Estimates for ideal, clean interfaces

Crystal  Theory  Remark  Result
Fm-3m NiSi2(111) on R-3m SrCN2(11-20)  estimated r2SCAN+rVV10  this method failed a lab check: work of separation  work per unit area to separate the interface into two free surfaces 1 J m⁻²
rhombohedral RbSmO₂ (101̄4)/cubic ZnTe (110) stack  estimated r2SCAN+rVV10  -  work per unit area to separate the interface into two free surfaces 0.5 J m⁻²
tetragonal IrO₂ (101)/orthorhombic YGe (010) stack  estimated r2SCAN+rVV10  -  work per unit area to separate the interface into two free surfaces 3.3 J m⁻²
Mg (0001)/TiAl-terminated antiperovskite-structured Ti₃AlC (111)  estimated r2SCAN+rVV10  this method has passed no lab check, and failed one on pairs that react  reversible work per unit area to separate the interface into two free surfaces 2.2 J m⁻²
cubic PtSn₂ (111)/rhombohedral YOF (0001) stack  estimated r2SCAN+rVV10  this method failed a lab check: work of separation  work per unit area to separate the interface into two free surfaces 0.3 J m⁻²
cubic BP (110)/orthorhombic KO (010) stack  estimated r2SCAN+rVV10  -  work per unit area to separate the interface into two free surfaces 0.5 J m⁻²
Pm-3m PrMg(100) on F-43m GaP(110)  estimated r2SCAN+rVV10  this method failed a lab check: work of separation  work per unit area to separate the interface into two free surfaces 2.2 J m⁻²
Cu (001)/CuAl2-structured Ta₂Si (112)  estimated r2SCAN+rVV10  this method has passed no lab check, and failed one on pairs that react  reversible work per unit area to separate the interface into two free surfaces 3.6 J m⁻²